{"formula": "Ba₃Zn₄", "sg": "Cmcm, No. 63", "xc": "ML-DFT (r2SCAN)", "enthalpy of formation [eV/atom]": -0.2}
{"formula": "PrReGe", "sg": "P4/nmm", "xc": "ML-DFT (r2SCAN)", "enthalpy of formation [eV/atom]": -0.5}